Learned estimates of DFT results (not simulated directly):

Compound  Symmetry  Case  Method  Remark  Charge-state transition level (0/-1) referenced to the VBM [eV]
HfSnS3  Pnma  V on Hf's site  ML-r2SCAN+rVV10 with HSE06 band edges  further charges may be stable  0.48
dysprosia  C2/m, #12  N substitutional on O (NO)  ML-DD-RSH-CAM  further charges may be stable; 4f levels left out  2.97
LuNbO4  P2/c  interstitial H  ML-DD-RSH-CAM  further charges may be stable  5.06
thulium vanadate  P-1, #2  vacant Tm site (Va_Tm)  ML-DFT-HSE06  further charges may be stable; 4f levels left out  1.55
CdSeTe4Zn4  Imm2, #44  As substitutional on Cd (AsCd)  ML-r2SCAN+rVV10 with HSE06 band edges  further charges may be stable  1.40
Si2CO6  Imma  O vacancy  ML-DD-RSH-CAM  further charges may be stable  9.11
calcium lanthanum gallium sulfide CaLaGa3S7  P2_1, #4  P substitutional on S (PS)  ML-r2SCAN with HSE06 band edges  further charges may be stable  0.96
BaGeO3  C2/c  Al on Ge's site  ML-DFT-HSE06  further charges may be stable  1.35
strontium hafnium tin oxide Sr4Hf3SnO12  P-1, #2  La substitutional on Sr (LaSr)  ML-r2SCAN with HSE06 band edges  further charges may be stable  5.23
cadmium gallium antimonide CdGaSb3  Pna2_1, #33  Sb self-interstitial (Sb_i)  ML-r2SCAN with HSE06 band edges  further charges may be stable  0.55
AgZnSbSe3  Cm  Ag vacancy  ML-DFT-HSE06  further charges may be stable  0.02
BCl2KO3Zn2  R32, #155  Fe substitutional on B (FeB)  ML-DFT-HSE06  further charges may be stable  3.67